Formula & Symmetry & Theory & Distance to the next valence band of its spin [eV] \\
\hline
BaCrNdO4 & Pnma, No. 62 & ML-r²SCAN+U & 0.000 \\
Cl6OsRb2 & I4/mmm, No. 139 & ML-r²SCAN+rVV10 & 0.667 \\
Cu4Mg8O17Si2Sr & Pnma, No. 62 & ML-r2SCAN meta-GGA & 0.000 \\
K3Se6Sn2U & C2/m, No. 12 & ML-r²SCAN+rVV10 & 0.145 \\
Br6H8P2Ru & Fm-3m, No. 225 & ML-r²SCAN+rVV10 & 0.079 \\
CuO24ScTi11 & P21/m, No. 11 & ML-r²SCAN+U & 0.028 \\
Br6CrCsTl2 & R-3, No. 148 & ML-r²SCAN+U+rVV10 & 0.030 \\
AgBr9H4NdPu & R-3m, No. 166 & ML-r²SCAN+rVV10 & 0.016 \\
F13Fe3Mn2 & P1, No. 1 & ML-r²SCAN+U & 0.198 \\
ordered CrOI0.5Cl0.5 & Pmm2, No. 25 & ML-r²SCAN+rVV10 & 0.299 \\
Sr10Co2Fe3Mo5S30 & P-1 & ML-r²SCAN+U & 0.033 \\
Mo2O9Pb3Ti & C2, No. 5 & ML-r²SCAN+U & 0.076 \\
Al3C12F18La2Ni5 & P1, No. 1 & ML-r²SCAN+U & 0.305 \\
NiRhF5 & C2/c & ML-r2SCAN meta-GGA & 0.043 \\
Cl6CuMoRb2 & Cc, No. 9 & ML-r²SCAN+U+rVV10 & 0.020 \\
Ni2O8Si2Ti & P-1, No. 2 & ML-r²SCAN+U & 0.027 \\
NiO3Si & P1, No. 1 & ML-r²SCAN+U & 0.041 \\
Cl6LiNpTl & P-31c, No. 163 & ML-r²SCAN+rVV10 & 0.010 \\
CrO6PrSb & P-31c, No. 163 & ML-r²SCAN+U & 0.003 \\
Cl6PuRbSr & P-31c, No. 163 & ML-r²SCAN+rVV10 & 0.000 \\
C12H12I2CuN8O8 & C2/m, No. 12 & ML-r²SCAN+rVV10 & 0.227 \\
I6MnPu & P-31m, No. 162 & ML-r²SCAN+U+rVV10 & 0.026 \\
MoSnWO6 & P-31c & ML-r²SCAN+U & 0.083 \\
KRbUO4 & R3c & ML-r2SCAN meta-GGA & 0.146 \\
NiO4Rb5 & Pbca, No. 61 & ML-r²SCAN+U & 0.000 \\
CuF2Fe2O8P2 & P1, No. 1 & ML-r²SCAN+U & 0.232 \\
RbLiReI6 & P21 & ML-r²SCAN+rVV10 & 0.008 \\
ordered Cs2Rb0.5Li0.5MoCl6 & Fd-3, No. 203 & ML-r²SCAN+U+rVV10 & 0.006 \\
CeO4TlZr & P4/nmm, No. 129 & ML-r²SCAN+U & 0.011 \\
Cu2F5KMgO & I4mm, No. 107 & ML-r²SCAN+U & 0.027 \\
Bi3MnO7 & Pm, No. 6 & ML-r²SCAN+U & 0.047 \\
CoCu2O6Se & P-1, No. 2 & ML-r²SCAN+U & 0.038 \\